Estimated by a model fitted to DFT

Formula	System	Functional	Result
monoclinic zirconium oxide	C-O pair (C_Zr–O_i)	ML-estimated HSE06 hybrid DFT	binding energy Eb (> 0 is attractive) for C_Zr^0 + O_i^0 -> (C_Zr–O_i)^0 0.8 eV
wurtzite gallium(III) nitride	Fe-Mn pair (FeGa–MnGa)	ML-HSE06 hybrid DFT	binding energy Eb (> 0 is attractive) for Fe_Ga^0 + Mn_Ga^2+ -> (Fe_Ga–Mn_Ga)^2+ 0.06 eV